Output of a DFT surrogate.

We ran ML-DD-r²SCANH with spin-orbit coupling on SrTi2SnO6 (space group R3) and found that its predicted E_gap is 2.96 eV.
We ran ML-r²SCAN+rVV10 on Cs2SiI6 (space group Pnma) and found that its electron effective mass m* is 0.82 m0.
We ran ML-r2SCAN on Zr6NiB2Mo8Ir5 (space group R3) and found that its unscreened plasma frequency is 2.22 eV.
When Ca3MnPt5 (space group Cmcm) is calculated with ML-r2SCAN, the G-modulus is 40.0 GPa.
When a-Se45Te34Ge21 is calculated with ML-r²SCAN with HSE06's shift (remark: a learned potential made the glass; this method failed a lab check), the predicted Tauc gap is 1.08 eV.
We ran ML-HSE06 on Ba2AlBO2F6 (space group P21/c) and found that its electronic contribution to the dielectric constant is 2.35.
When CSe2 (space group P21/c) is calculated with ML-r²SCAN+rVV10, the m_h is 1.66 m0.
When the (310) surface of Lu2GeO4 (space group Cmce) is calculated with ML-r2SCAN, the surface formation energy is 0.79 J/m².
When Al0.4375Ga0.5625As/InAs on Al0.375Ga0.625P(001) is calculated with ML-HSE06+SOC (remark: this method failed a lab check), the valence band offset (Al0.4375Ga0.5625As relative to InAs) is -0.60 eV.
When Ca3Cd2N3 (space group P3m1) is calculated with ML-r2SCAN, the enthalpy of formation is -0.64 eV/atom.
When PtSeO (space group P3m1) is calculated with ML-r²SCAN and r²SCAN+rVV10, the electronic contribution to the dielectric constant is 13.2.
When MgPtZn11 (space group C2/m) is calculated with ML-r2SCAN, the enthalpy of formation is -0.14 eV/atom.
When C4H3O2N2I (space group P21) is calculated with ML-r²SCAN+rVV10, the electron effective mass m* is 5.3 m0.
We ran ML-r²SCAN+rVV10 on Au (001)/TiSi-terminated Mn5Si3-type Ti5Si3 (10−11) (remark: this method failed a lab check) and found that its work of interfacial separation per unit area is 3.24 J/m².
We ran ML-r2SCAN on the (001) surface of CoOs2In2Al4 (space group I4mm) and found that its surface formation energy is 0.71 J/m².
When selenium in aluminum at 850 K is calculated with ML-r2SCAN, the ΔG_seg (bulk → GB) is -0.87 eV.